Surrogate-model predictions

surrogate r2SCAN+rVV10 run on I4/mmm Gd2BiO2(001) on Pnma PtGe(011) finished: W_sep = 2.25 J m⁻²
surrogate r2SCAN+rVV10 run on PdTe2(0001)/BaZnOS(110) junction (remark: this method failed a lab check: work of separation) finished: W_sep = 0.6 J m⁻²
surrogate r2SCAN+rVV10 run on PtP2(100)/AgCuS(010) junction finished: W_sep = 1.56 J m⁻²
surrogate r2SCAN+rVV10 run on interface between Rh(111) and Ca-terminated CaZrO3(010) (orthorhombic perovskite structure) (remark: this method failed a lab check: a work of adhesion's change between two substrates) finished: W_sep = 1.36 J m⁻²
surrogate r2SCAN+rVV10 run on tetragonal YSi2(103)/AuI(001) junction (remark: this method failed a lab check: work of separation) finished: W_sep = 0.28 J m⁻²
surrogate r2SCAN+rVV10 run on LiTl(100)/YCuS2(001) junction (remark: this method failed a lab check: work of separation) finished: W_sep = 0.88 J m⁻²
surrogate r2SCAN+rVV10 run on Zr2Ni(101)/Ru(10-10) junction finished: W_sep = 4.99 J m⁻²
surrogate r2SCAN+rVV10 run on Pm-3m PdCu3(100) on P-6m2 NbN(10-11) finished: W_sep = 3.48 J m⁻²
surrogate r2SCAN+rVV10 run on Y2C(0001)/K2UO4(001) junction (remark: this method failed a lab check: work of separation) finished: W_sep = 1.28 J m⁻²
surrogate r2SCAN+rVV10 run on Co2MnSi(110)/WS2(0001) junction (remark: this method failed a lab check: work of separation) finished: W_sep = 0.62 J m⁻²
surrogate r2SCAN+rVV10 run on LaSb(100)/HfSe2(0001) junction (remark: this method failed a lab check: work of separation) finished: W_sep = 0.48 J m⁻²
surrogate r2SCAN+rVV10 run on RuAl(110) on YSi(010) (CrB structure) (remark: this method has passed no lab check, and failed one on pairs that react) finished: W_sep = 2.84 J m⁻²
surrogate r2SCAN+rVV10 run on I-4 Cu2ZnGeTe4(001) on Cmcm SnSe(010) finished: W_sep = 0.59 J m⁻²
surrogate r2SCAN+rVV10 run on Fd-3m LiZn(100) on Fm-3m RbF(100) (remark: this method failed a lab check: work of separation) finished: W_sep = 0.48 J m⁻²
surrogate r2SCAN+rVV10 run on ZrAl3(001)/LaPd3(100) junction finished: W_sep = 5.02 J m⁻²
surrogate r2SCAN+rVV10 run on TaN(10-10) (P-6m2)/LaRh(111) junction finished: W_sep = 2.13 J m⁻²
surrogate r2SCAN+rVV10 run on interface between RuAl(110) and NbN(001) (rock salt structure) (remark: this method has passed no lab check, and failed one on pairs that react) finished: W_sep = 3.08 J m⁻²
surrogate r2SCAN+rVV10 run on VRh3(110)/ZrSe3(001) junction (remark: this method failed a lab check: work of separation) finished: W_sep = 2.22 J m⁻²
surrogate r2SCAN+rVV10 run on BaBiO3(111)/LaYO3(001) junction finished: W_sep = 2.18 J m⁻²
surrogate r2SCAN+rVV10 run on NbRh3(100)/VRh3(100) junction finished: W_sep = 6.4 J m⁻²
surrogate r2SCAN+rVV10 run on I-42d AgAlSe2(101) on P4/nmm NaMgAs(001) finished: W_sep = 0.47 J m⁻²
surrogate r2SCAN+rVV10 run on CdO(100)/SrTiO3(100) junction finished: W_sep = 1.58 J m⁻²
surrogate r2SCAN+rVV10 run on Mo3Ga(110)/PtGe2(010) junction finished: W_sep = 3.5 J m⁻²
surrogate r2SCAN+rVV10 run on PbSe(110)/PbF4(001) junction finished: W_sep = 1.11 J m⁻²